## CoNi5Ga6 (Immm), (121) facet
ML-r2SCAN meta-GGA results
work function φ: 4.8 eV